Estimates, from a fitted model

# ML-estimated heat of formation [eV/atom]; ML-estimated incompressibility [gigapascals]; ML-estimated average volume per atom [Å³]
BaSeBr6: -1.04 16.2 33.3
CaO6: -0.84 24.5 14.09
GdO2: -3.28 160 13.23
AlCl6CsNi: -1.72 16.1 27.1
CaNb2F12: -3.41 23.2 14.74
FeAgBi4O8: -1.23 74 15.29
ZnCr3O: -0.65 162 11.93
FeO2N3: -0.37 25.6 13.86
Li3S: -1.20 35.2 14.61
RbBeF3: -3.40 22.0 16.19
La7LuO12: -3.76 124 17.26
Eu2S3: -2.18 81 22.3
La2Hf0.19Zr1.81O7 [Fd-3m]: -3.87 165 14.23
Cs3Rb(MoO4)2 [No. 164]: -2.24 23.9 22.0
Cu2NO2: -0.34 66 11.84
NaIn(MoS4)2: -0.64 20.8 24.7
TlCl3: -0.82 12.9 28.7
CrCaSe4: -0.94 43.5 24.1
OSb [No. 194]: -1.18 41.8 18.01
DyOF: -4.22 143 13.18
Cu12Sc4S13: -0.97 82 16.72
NiSb3: -0.17 88 23.1
BaSc2Te4: -1.60 41.8 31.8
BaLi2Ti2Si4O14: -3.14 89 11.99